{"formula": "Pt0.26S0.74 glass", "xc": "ML-r²SCAN+D3", "remark": "a learned potential made the glass", "formation energy [eV/atom]": -0.44}
{"formula": "scandium tellurium oxynitride glass (Te/(Sc+Te) = 0.29, N/(N+O) = 0.37)", "xc": "ML-r²SCAN", "remark": "a learned potential made the glass", "formation energy [eV/atom]": -2.12}
{"formula": "Ga0.15Ge0.06Se0.79 glass", "xc": "ML-r²SCAN+D3", "remark": "a learned potential made the glass", "formation energy [eV/atom]": -0.19}
{"formula": "silicon yttrium oxynitride glass (Y/(Si+Y) = 0.17, N/(N+O) = 0.09)", "xc": "ML-r²SCAN", "remark": "a learned potential made the glass", "formation energy [eV/atom]": -2.85}
{"formula": "Y0.59Si0.41O1.71 glass", "xc": "ML-r²SCAN", "remark": "a learned potential made the glass", "formation energy [eV/atom]": -3.45}
{"formula": "amorphous Si18As10Se72", "xc": "ML-r²SCAN+D3", "remark": "a learned potential made the glass", "formation energy [eV/atom]": -0.21}
{"formula": "Si0.99Sc0.01O2 glass", "xc": "ML-r²SCAN", "remark": "a learned potential made the glass", "formation energy [eV/atom]": -2.92}
{"formula": "silicon magnesium oxynitride glass (Mg/(Si+Mg) = 0.19, N/(N+O) = 0.29)", "xc": "ML-r²SCAN", "remark": "a learned potential made the glass", "formation energy [eV/atom]": -2.30}
{"formula": "As0.55Te0.32S0.13 glass", "xc": "ML-r²SCAN+D3", "remark": "a learned potential made the glass", "formation energy [eV/atom]": 0.09}
{"formula": "amorphous P18Si15S35Se32", "xc": "ML-r²SCAN+D3", "remark": "a learned potential made the glass", "formation energy [eV/atom]": -0.30}
{"formula": "amorphous Sb26Si8Se55Te11", "xc": "ML-r²SCAN+D3", "remark": "a learned potential made the glass", "formation energy [eV/atom]": -0.20}
{"formula": "Ge0.33Se0.67 glass", "xc": "ML-r²SCAN+D3", "remark": "a learned potential made the glass", "formation energy [eV/atom]": -0.17}